Task: estimate the ML model of a dielectric-dependent hybrid with spin–orbit coupling result for Ba0.5Pb0.5HfO3/BaSnO3 on PbSnO3(001) (remark: this method failed a lab check).
Answer: hole barrier from the first layer into the second 1.03 eV

Task: estimate the ML model of a dielectric-dependent hybrid with spin–orbit coupling result for the LaGaO3/PbHf0.75Ti0.25O3 heterojunction on a (001) BaHf0.75Sn0.25O3 substrate (remark: this method failed a lab check).
Answer: hole barrier from the first layer into the second -0.71 eV

Task: estimate the ML model of a dielectric-dependent hybrid with spin–orbit coupling result for the LaInO3/Ba0.5Sr0.5HfO3 heterojunction on a (001) Ba0.5Sr0.5ZrO3 substrate (remark: this method failed a lab check).
Answer: hole barrier from the first layer into the second 0.55 eV

Q: What does an ML model of a dielectric-dependent hybrid with spin–orbit coupling give for the KTaO3/KTa0.25Nb0.75O3 heterojunction on a (001) Ba0.5Pb0.5TiO3 substrate (remark: this method failed a lab check)?
A: The hole barrier from the first layer into the second is -0.16 eV.